{"formula": "Mg3GaN3", "sg": "P21/c", "case": "(010) surface", "xc": "an ML model of the study of adsorption in HSE06+D4 (starting from r²SCAN's structures)", "adsorption energy of N by HSE06+D4 [eV]": 1.13}